Predictions of a model fitted to DFT for materials that may not exist (not calculations)

Crystal  Symmetry  Functional  Result
Li₃GdBr₆ (100)  C2, monoclinic  an ML model of the study of adsorption in HSE06 (starting from r²SCAN+rVV10's structures)  HSE06 adsorption energy of CO -0.22 eV
Ru₂ZrSn (001)  P4/mmm, tetragonal  ML-RPBE  DFT (RPBE) adsorption energy for H* -0.44 eV